# Estimates from a network trained on simulations for real and hypothetical materials

[ML-HSE06] Rb2Dy6Ge3PtBr6F6 (space group C2/c, No. 15): electronic permittivity = 5.77
[ML-HSE06] SnGe2Si (space group I-42d, No. 122): electronic permittivity = 15.1
[ML-r2SCAN] Ba2Nd2Sb4Se12O3 (space group P21/c): electronic permittivity by r2SCAN = 7.91
[ML-HSE06] Sb4Rh4SeS3 (space group Pmn2_1, No. 31): electronic permittivity = 16.3
[ML-HSE06] Li2Zr(NH2)6 (space group C2/c): electronic permittivity = 2.83
[ML-HSE06] Pb2CaSe3 (space group P-3m1, No. 164): electronic permittivity = 9.8
[ML-r2SCAN] Sn3Zr2O7 (space group Ccce, No. 68): electronic permittivity by r2SCAN = 5.78
[ML-r2SCAN] CsRuClO6 (space group C2, No. 5): electronic permittivity = 3.70
[ML-r²SCAN+U and HSE06] Y5Mo2S12 (space group Pmn2_1, No. 31): electronic permittivity = 8.0
[ML-r2SCAN] Bi(ClO3)(SO4) (space group P2_1/c, No. 14): electronic permittivity by r2SCAN = 3.31
[ML-r²SCAN and r²SCAN+rVV10] In6GeTeSe9 (space group P-42_1c, No. 114): electronic permittivity = 7.64
[ML-r2SCAN] Hg2SiSe4 (space group I-4, No. 82): electronic permittivity by r2SCAN = 8.4